Machine-learning estimates for materials that may not exist:

formula	space group	method	interband ε2 (1.5 eV)
ordered Sr₂.₅Ca₀.₅Ag	Immm	ML-r2SCAN	11.5
Ca8Ge13Rh3Au2	Im-3m	ML-r2SCAN	22.1
AlRu₃Mg₂	P6₃/mmc	ML-r2SCAN	32.0
InPdRhMn	I-4m2	ML-r2SCAN	32.7
Sc5La2	R-3m	ML-r2SCAN	26.8
Zn₂AuY₃	P4/mmm	ML-r2SCAN	18.1
Al₂GaGd	P4/mmm	ML-r2SCAN	29.3
Fe₃Sc₂Hf₃Si₆	P-6m2	ML-r2SCAN	23.7
Pt₄Pd₃Co₃Fe₈	P-1	ML-r2SCAN	28.7
Au₂PtPd₃	I4₁/amd	ML-r2SCAN	25.9
DyMgCo6Ge7Rh	Pnma	ML-r2SCAN	21.1
PtAuS₄	P2/m	ML-r²SCAN+rVV10	7.8
Mn₃Sc₇	C2/m	ML-r2SCAN	20.5
AgCuLaSi₂	I-4m2	ML-r2SCAN	18.0
Pa₄N₂S	R-3m	ML-r2SCAN	26.5
ZnNi₂Co	P4/mmm	ML-r2SCAN	27.1
Pd2SbTe3	P-3m1	ML-r2SCAN	32.5
HfAlO₂	P-3m1	ML-r²SCAN+rVV10	4.90
SnAl	Amm2	ML-r²SCAN+rVV10	31.3
Sr3Al2Ir3Rh	Pm	ML-r2SCAN	21.5
Au₈BiSn₂Ca₂Li₂	P-4m2	ML-r2SCAN	25.0
V5W2Cr2	P-1	ML-r2SCAN	29.8
ordered Sr₁.₈Ca₁.₂Ru₂	P4₂/mmc	ML-r2SCAN	17.2
Al₄Sc₅	P6₃/mcm	ML-r2SCAN	24.6
Pd₄YLa₂Sb₃	P-4m2	ML-r2SCAN	16.1
RhCuGa2	P4222	ML-r2SCAN	27.7
Ga₂Os₂ScSr	P-3m1	ML-r2SCAN	22.6
Bi₃Y₈AsTe₄	R-3m	ML-r²SCAN+rVV10	3.31
AlCr₈Ca₃	P-3m1	ML-r2SCAN	22.1
Sn₉Ag₂NiCa₆	P6₃mc	ML-r2SCAN	26.6
Sn₂AuLa	P2₁/m	ML-r2SCAN	28.3
Co₃ThY₅C₆	Imm2	ML-r2SCAN	16.7